ML-r²SCAN with HSE06 band edges gives O on P's site in CdGeP2 [I-42d] (remark: further charges may be stable) a transition level above valence band (+1/0) of 0.73 eV.
ML-r²SCAN+rVV10 predicts that a β-WP₂(021)/cubic SrTiO₃(100) stack (remark: this method failed a lab check) has a work of separation of 1.02 J/m².
ML-HSE06 + spin-orbit coupling predicts that InAs0.125P0.875/In0.125Al0.625Ga0.25As0.5Sb0.5 on InP(110) (remark: this method failed a lab check) has a hole barrier from the first layer into the second of -0.53 eV.
ML-r2SCAN meta-GGA predicts that the (11̄0) surface of triclinic Bi₁₇Mn₆NiO₃₆ [P1] has a surface energy of 0.55 J/m².
ML-HSE06 + spin-orbit coupling predicts that Ge/In0.0625Al0.9375Sb on Si0.8125Ge0.1875(001) (remark: this method failed a lab check) has a hole barrier from the first layer into the second of -0.06 eV.
ML-r2SCAN meta-GGA predicts that orthorhombic Hf₅TaRu₆ [Immm] has a formation energy of -0.77 eV per atom.
ML-r²SCAN+rVV10 predicts that monoclinic PbSeCl [C2/m] has a hole mass of 0.65 m_e.
ML-r2SCAN meta-GGA predicts that orthorhombic TiNb₂Al [Ama2] has an estimated band gap of 0.00 eV.
ML-r²SCAN with HSE06's shift predicts that Te₀.₅₉Se₀.₄₁ glass (remark: a learned potential made the glass; this method failed a lab check) has an estimated Tauc gap of 0.64 eV.
ML-r²SCAN+U predicts that trigonal Sr₃CoTa₂O₉ [P3̄m1] has a bulk modulus of 160 GPa.
ML-r²SCAN with hybrid band edges predicts that amorphous B1O0.6N0.6 on GaN (remark: a learned potential made the glass; this method failed a lab check) has an electron barrier of 3.87 eV.
ML-r2SCAN meta-GGA predicts that Ag5BiS4 [P321] has an electronic permittivity by r2SCAN of 9.9.
ML-r2SCAN meta-GGA gives CsSr2Nb4AlO13 [P1] (remark: without LO-TO splitting) a highest zone-center phonon frequency of 870 cm⁻¹.
ML-r²SCAN+rVV10 gives orthorhombic SrAgScS₂Se [Cmcm] a hole mass of 0.74 m_e.
ML-HSE06 + spin-orbit coupling predicts that an InₓAl₁₋ₓP (x = 0.625)/In₀.₃₁₂₅Ga₀.₆₈₇₅As₀.₉₃₇₅P₀.₀₆₂₅ heterostructure on a (110) GaAs substrate (remark: this method failed a lab check) has an electron barrier from the first layer into the second of -0.40 eV.
ML-r²SCAN+rVV10 gives monoclinic Cs₄TiAu₂I₉Br₃ [C2/m] a mean electron effective mass of 1.16 electron masses.
ML-r²SCAN+rVV10 predicts that a L21 Co₂MnGe(100)/cubic MgAl₂O₄(110) stack (remark: this method failed a lab check) has a work of separation of 1.62 J/m².
ML-r²SCAN+rVV10 gives amorphous As31Se47S15Te7 (remark: a learned potential made the glass) a formation energy of 0.00 eV/atom.
ML-r2SCAN meta-GGA predicts that tetragonal CuNdS₂ [I4̄2d] (remark: without LO-TO splitting) has a highest zone-center phonon frequency of 315 cm⁻¹.
ML-r²SCAN with HSE06 band edges gives Ni₂B on InAlAs₂(110) (remark: this method failed a lab check) an electron barrier of 0.47 eV.
ML-r2SCAN meta-GGA gives the (310) surface of cubic SrZn₁₂ [Fm3̄c] a surface energy of 1.09 J/m².
ML-HSE06 + spin-orbit coupling predicts that a CdS₁₋ₓSeₓ (x = 0.5625)/InAs₁₋ₓPₓ (x = 0.1875) heterostructure on a (110) CdSe substrate (remark: this method failed a lab check) has an electron barrier from the first layer into the second of -0.25 eV.
ML-r²SCAN+rVV10 predicts that monoclinic Rb₂Rh₂US₆ [C2/m] has a mean linear thermal expansion at 300 K of 12.8 ppm/K.
ML-r²SCAN+rVV10 gives monoclinic Sc₆RhSb₂S₃ [C2/m] an estimated band gap of 0.00 eV.